crystal  theory  n-type Schottky barrier height [eV]
molybdenum (110) deposited on sodium tantalate (001)  ML-r2SCAN+rVV10 with HSE06 band edges  0.14
Mg(0001) on AlF3(10−10) (rhombohedral trifluoride structure)  ML-r2SCAN+rVV10 with HSE06 band edges  2.28
hafnium (0001) deposited on calcium molybdate (001)  ML-r2SCAN+rVV10 with HSE06 band edges  0.52
TiAl(101) on In2O3(0001) (corundum structure)  ML-r2SCAN+rVV10 with HSE06 band edges  -0.74
Au(001) on MoO3(100) (molybdite structure)  ML-r2SCAN+rVV10 with HSE06 band edges  0.41
scandium trialuminide (111) deposited on polar orthorhombic hafnia-structured hafnium oxide (100)  ML-r2SCAN+rVV10 with HSE06 band edges  1.63
Ag(001) on La2SiO5(−101) (X1 oxyorthosilicate structure)  ML-r2SCAN+rVV10 with HSE06 band edges  2.81
ruthenium aluminide (110) deposited on Ca-ended calcium zirconate (010)  ML-r2SCAN+rVV10 with HSE06 band edges  1.93
copper (001) deposited on yttrium orthovanadate (110)  ML-r2SCAN+rVV10 with HSE06 band edges  0.32
CuPd(110) on SrO(110) (rock salt structure)  ML-r2SCAN+rVV10 with HSE06 band edges  2.20
molybdenum (110) deposited on scandium nitride (001)  ML-r2SCAN+rVV10 with HSE06 band edges  -0.30
cadmium (0001) deposited on sodium fluoride (110)  ML-r2SCAN+rVV10 with HSE06 band edges  3.22
titanium nitride (001) deposited on strontium molybdate (001)  ML-r2SCAN+rVV10 with HSE06 band edges  0.44
Ir(001) on HfGeO4(001) (scheelite structure)  ML-r2SCAN+rVV10 with HSE06 band edges  2.46
nickel (111) deposited on lithium phosphate (010)  ML-r2SCAN+rVV10 with HSE06 band edges  4.32
Rh(001) on Ca-ended CaSnO3(010) (orthorhombic perovskite structure)  ML-r2SCAN+rVV10 with HSE06 band edges  0.85